Predictions of a model fitted to DFT for possibly hypothetical materials (not calculations)

triclinic BaSr$_{10}$Sb$_{6}$Te$_{3}$O$_{30}$ (space group No. 2) by ML-r2SCAN with spin–orbit coupling -> conduction-band spin-splitting constant α 0.0000 eV Å
monoclinic K$_{2}$Sc$_{2}$TiSe$_{6}$ (space group No. 12) by ML-r2SCAN+rVV10 -> electron effective mass m$_{n}$* (density of states) 3.5 m_e
AuSnAs2 (space group C2/m) by ML-DFT (r2SCAN) -> imaginary part of the interband dielectric function at 1.5 eV 22.5
Ra2CePtO6 (space group P63/mmc) by ML-r2SCAN+U shifted to the HSE06 gap -> birefringence Δn at 589 nm 0.077